Output of a DFT surrogate for materials that may not exist (not simulated directly).

Q: What does ML-HSE06 + SOC give for the In0.5625Ga0.4375As0.0625Sb0.9375/In0.3125Ga0.6875As0.125Sb0.875 interface, coherently strained to (001)-oriented In0.125Al0.875Sb (remark: this method failed a lab check)?
A: The valence band discontinuity ΔE_v (positive if higher in In0.5625Ga0.4375As0.0625Sb0.9375) is 0.08 eV.

Task: estimate the ML-HSE06 + SOC result for the In0.9375Ga0.0625As/GaP interface, coherently strained to (001)-oriented In0.25Al0.75As (remark: this method failed a lab check).
Answer: valence band discontinuity ΔE_v (positive if higher in In0.9375Ga0.0625As) 0.39 eV

Q: What does ML-HSE06 + SOC give for the In0.1875Al0.8125N/In0.1875Al0.4375Ga0.375N interface, coherently strained to (0001)-oriented GaN (remark: this method failed a lab check)?
A: The valence band discontinuity ΔE_v (positive if higher in In0.1875Al0.8125N) is -0.24 eV.

Q: What does ML-HSE06 + SOC give for the MgSe/In0.5625Al0.25Ga0.1875As interface, coherently strained to (001)-oriented MgSe0.9375Te0.0625 (remark: this method failed a lab check)?
A: The valence band discontinuity ΔE_v (positive if higher in MgSe) is -1.72 eV.

Q: What does ML-HSE06 + SOC give for the Zn0.25Cd0.75Se/In0.5Ga0.5As0.5Sb0.5 interface, coherently strained to (001)-oriented InP (remark: this method failed a lab check)?
A: The valence band discontinuity ΔE_v (positive if higher in Zn0.25Cd0.75Se) is -1.33 eV.

Task: estimate the ML-HSE06 + SOC result for the In0.4375Ga0.5625As/In0.5625Al0.4375P interface, coherently strained to (001)-oriented In0.75Al0.25As (remark: this method failed a lab check).
Answer: valence band discontinuity ΔE_v (positive if higher in In0.4375Ga0.5625As) 0.51 eV

Q: What does ML-HSE06 + SOC give for the CdS/In0.1875Ga0.8125Sb interface, coherently strained to (110)-oriented InP (remark: this method failed a lab check)?
A: The valence band discontinuity ΔE_v (positive if higher in CdS) is -2.28 eV.

Q: What does ML-HSE06 + SOC give for In0.25Al0.75Sb/MgTe on Zn0.5625Cd0.4375Te(001) (remark: this method failed a lab check)?
A: The valence band discontinuity ΔE_v (positive if higher in In0.25Al0.75Sb) is 1.28 eV.